A fitted model's guesses for possibly hypothetical materials (not simulated directly).

In<sub>3</sub>Au<sub>9</sub>Ni<sub>2</sub> in Immm, orthorhombic | ML-r²SCAN | L* 85
Ba<sub>3</sub>Sb<sub>2</sub>P in P-62m, hexagonal | ML-r2SCAN+rVV10 shifted to the HSE06 gap | energy at which direct absorption first reaches 1 per micrometre 1.5 eV
Rb<sub>2</sub>K<sub>3</sub>AgP<sub>2</sub> in P6<sub>3</sub>/mmc, hexagonal | ML-HSE06 | predicted minimum direct band gap with spin-orbit coupling 1.2 eV
Sr<sub>2</sub>AuAs<sub>3</sub> in Fmmm, orthorhombic | ML-r²SCAN | elastic stiffness C44 19 GPa
Sn<sub>3</sub>Sb<sub>2</sub>Se<sub>6</sub> in P-3, trigonal | ML-r2SCAN+rVV10 | Pugh ratio (K/G) 2.6
Ba<sub>3</sub>V<sub>2</sub>Sn<sub>4</sub> in P-6m2, hexagonal | ML-r²SCAN | maximum Drude plasma frequency 2.3 eV
Co<sub>4</sub>Ni<sub>7</sub>AgRh<sub>4</sub> in I-4m2, tetragonal | ML-r²SCAN | imaginary part of the interband dielectric function at 1 eV 46
MgGa<sub>3</sub>Ag<sub>12</sub>Au<sub>4</sub> in I4/m, tetragonal | ML-r²SCAN (remark: probably metallic, and in good metals electrons carry most of the heat) | minimum phonon thermal conductivity 0.55 W/(m·K)